Properties predicted by machine learning for possibly hypothetical materials

ML-r2SCAN on a learned potential's paths run on bcc V, vanadium vacancy (Va_V) diffusion, path: the easiest finished: migration barrier = 0.5 eV
ML-HSE06 on a learned potential's paths run on TaAlSr₂O₆ (space group Fm3̄m), interstitial Sr diffusion, ion charge: 2, path: the easiest finished: migration barrier = 1.4 eV
ML-r2SCAN on a learned potential's paths run on Hf2TiN (space group Immm), N migration by the interstitial mechanism, path: the easiest finished: migration barrier = 1.9 eV
ML-r2SCAN on a learned potential's paths run on TiSn (space group Pnma), Sn migration by the vacancy mechanism, path: the easiest finished: migration barrier = 0.5 eV
ML-r2SCAN on a learned potential's paths run on AlTa₂TiC₂ (space group I4̄), interstitial Al diffusion, path: the easiest finished: migration barrier = 0.3 eV
ML-HSE06 on a learned potential's paths run on ZnBa₂SiTe₅ (space group Pmma), Zn vacancy (Vac_Zn) diffusion, ion charge: 2, path: the easiest finished: migration barrier = 0.9 eV
ML-r2SCAN on a learned potential's paths run on Ir₄Sr₃Si₄ (space group I4̄3m), Si vacancy (Vac_Si) diffusion, path: the easiest finished: migration barrier = 2.3 eV
ML-HSE06 on a learned potential's paths run on Mg2GaAlO5 (space group Cc), Ga migration by the vacancy mechanism, charge: 2, path: the easiest finished: migration barrier = 1.4 eV
ML-r2SCAN on a learned potential's paths run on Au (space group R3̄m), Au vacancy (Vac_Au) diffusion, path: the easiest finished: migration barrier = 0.5 eV
ML-r2SCAN+U on a learned potential's paths run on MoNiSr₂O₆ (space group Fm3̄m), Sr vacancy (Vac_Sr) diffusion, ion charge: 2, path: the easiest finished: migration barrier = 3.5 eV
ML-r2SCAN on a learned potential's paths run on Tc₇Nb₁₁O₅₂ (space group P3), Nb vacancy (Vac_Nb) diffusion, ion charge: 1, path: the easiest finished: migration barrier = 2.4 eV
ML-r2SCAN on a learned potential's paths run on AgSc (space group Pbcm), interstitial Ag diffusion, path: the easiest finished: migration barrier = 0.2 eV
ML-HSE06 on a learned potential's paths run on NbSi4N7 (space group F-43m), Si migration by the vacancy mechanism, charge: 2, path: the easiest finished: migration barrier = 2.4 eV
ML-HSE06 on a learned potential's paths run on SnRa₂O₄ (space group Cmce), Ra vacancy (Vac_Ra) diffusion, ion charge: 2, path: the easiest finished: migration barrier = 1.4 eV
ML-r2SCAN+rVV10 on a learned potential's paths run on CuAu-ordered AlCuS₂, Cu vacancy (Vac_Cu) diffusion, ion charge: 1, path: the easiest finished: migration barrier = 0.8 eV
ML-r2SCAN on a learned potential's paths run on Sr₃SbO₅F (space group P2₁/m), interstitial Sr diffusion, ion charge: 2, path: the easiest finished: migration barrier = 0.7 eV
ML-HSE06 on a learned potential's paths run on Be₇ZnO₈ (space group P4̄2m), interstitial O diffusion, ion charge: 2, path: the easiest finished: migration barrier = 0.6 eV
ML-HSE06 on a learned potential's paths run on Ra2Ag2NiO2Se2 (space group I4/mmm), Ag migration by the interstitial mechanism, charge: 1, path: the easiest finished: migration barrier = 0.0 eV
ML-r2SCAN on a learned potential's paths run on Ta₂Ba₄O₉ (space group P6₃/m), Ba vacancy (Vac_Ba) diffusion, ion charge: 2, path: the easiest finished: migration barrier = 1.0 eV
ML-HSE06 on a learned potential's paths run on HgMg2O3 (space group R-3m), Mg migration by the interstitial mechanism, charge: 2, path: the easiest finished: migration barrier = 0.9 eV
ML-r2SCAN on a learned potential's paths run on SnIn₆O₁₂ (space group R3̄), O vacancy (Vac_O) diffusion, ion charge: -2, path: the easiest finished: migration barrier = 0.9 eV
ML-r2SCAN+rVV10 on a learned potential's paths run on Sn₂TiCa₂O₈ (space group C2/m), interstitial Ti diffusion, ion charge: 2, path: the easiest finished: migration barrier = 1.5 eV
ML-r2SCAN on a learned potential's paths run on Pd₃Ag (space group I4/mmm), Pd vacancy (Vac_Pd) diffusion, path: the easiest finished: migration barrier = 1.0 eV
ML-r2SCAN on a learned potential's paths run on LaAs (space group F4̄3m), interstitial La diffusion, ion charge: 2, path: the easiest finished: migration barrier = 0.9 eV